Approximate values: calculated results with some random noise added.

As for Ti_Hf–C_O in ferroelectric orthorhombic HfO2, the complex binding energy (Fermi level at the conduction band minimum, > 0 is attractive) with approximate HSE06 comes out at -0.92 eV.
The approximate r2SCAN data give the energy of vacancy formation for diffusion of the Pd_Al-V_Al complex in fcc Al as 0.74 eV.
With the approximate r2SCAN functional, the ideal work of separation with unrelaxed surfaces for Bi3Mn on amorphous ZrO2 (remark: a learned potential made the glass) works out to about 0.02 J/m2.
Approximate r2SCAN (Ansatz, on a learned potential's structure, mesh ang: 32) | a Σ17(530) grain boundary in Cu with S for its roomy atom | GB segregation energy E_seg per defect | about -0.97 eV
Note on Ni3Ge/Ge(110): n-type barrier height with approximate r2SCAN with HSE06 band edges is about 0.39 eV.
For H_i–C_O in monoclinic HfO2 (P21/c, #14) (remark: C_O–H_i(+5) may not be converged), approximate HSE06 gives the metastable transition level ε(5+/4+) measured from the VBM as 2.89 eV.
The approximate HSE06 functional places the migration barrier in all three dimensions for Ni hopping between interstitial positions in rock-salt MgO (charge state +2, unpaired electrons: 2) at 0.3 eV.
